Formula	Symmetry	Functional	Elastic constant C33 [GPa]
rhombohedral Mg3Sc2Hg2Te4S4	R3m	ML-r2SCAN	81
tetragonal HfTa2MoAs2C2	P4mm	ML-r2SCAN	367
hexagonal HoInSn	P6_3mc	ML-r2SCAN	89
orthorhombic Ba2(AsO4)(OH)	Pnnm	ML-r²SCAN+U	101
Co5PtAl6	Cmmm	ML-r2SCAN	291
tetragonal InAl3Sb4	I-42m	ML-r2SCAN	83
hexagonal HoAuAl	P-62m	ML-r2SCAN	137
tetragonal Ca2RuZn8	P4/mmm	ML-r2SCAN	98